Machine-learning estimates, not calculations

HfO2 (Pca21), vacant hafnium site beside lutetium substituting for hafnium / surrogate HSE06 (remark: shallow levels aren't counted) / charge transition level (-1/-2) below the conduction band minimum 4.21 eV
monoclinic ZrO2, In_Zr-Nb_Zr pair / ML-estimated HSE06 / neutral complex dissociation energy 3.5 eV
4H-SiC, mobile interstitial In in charge state +3 / surrogate HSE06 / long-range migration barrier 2.39 eV
alpha-Al2O3 (R-3c), N substituting for O next to S replacing an O atom / estimated HSE06 / stabilization energy of the pair in N_O(0) + S_O(+2) → N_O–S_O(+2) 1.77 eV
wurtzite GaN (P63mc), C_Ga substitution next to substitutional P on the Ga sublattice / ML-estimated HSE06 / complex binding energy for total charge +1 1.58 eV
Si-I, extra Be atom between lattice sites paired with the N interstitial at nearest-neighbour distance / ML-predicted HSE06 / stabilization energy of the pair in Be_i(0) + N_i(-1) → Be_i–N_i(-1) 1.68 eV
wurtzite AlN, chlorine in place of one nitrogen atom next to a Li_Al substitution / ML-HSE06 / neutral complex dissociation energy 9.88 eV
α-quartz SiO2, F_O-O_i complex / estimated HSE06 / binding energy for all-neutral constituents 4.67 eV
zinc-blende GaAs, Y_Ga substitutional defect and Mg at a site normally held by Ga on neighbouring sites / estimated HSE06 / binding energy (positive if they attract) (Fermi level at the valence band's top) -0.01 eV